Machine-learning estimates, not calculations

[surrogate r2SCAN+rVV10] PtIn2(111) (Fm-3m)/InAs(111)A (F-43m) interface (remark: this method failed a lab check: work of separation): interfacial work of separation = 1.13 J/m^2